Estimated by a model fitted to DFT

monoclinic HfO2, N on O's site next to interstitial N by ML-estimated HSE06 (remark: shallow levels aren't counted) => ε(0/-2) referenced to the valence band edge 3.35 eV